crystal; functional; remark; formation energy per atom (E_form) [eV per atom]
melt-quenched amorphous Hf16.8Si9.4Nb6.1O67.7; ML-r²SCAN+rVV10; a learned potential made the glass; -3.30